- R-3c Zr3O(0001) on R-3c Ga2O3(0001): ML-r2SCAN+rVV10 with HSE06 band edges (remark: this method failed a lab check) n-type Schottky barrier 0.30 eV